Rough figures, taken from calculations and perturbed at random

beta-gallia (C2/m), substitutional beryllium impurity at the gallium site paired with a substitutional chlorine impurity at the oxygen site
functional: approximate HSE06
transition level below conduction band (+2/+1): 3.2 eV

bixbyite In2O3 (Ia-3), Al on In's site next to Si on In's site
functional: approximate HSE06
transition level below conduction band (+2/+1): 1.7 eV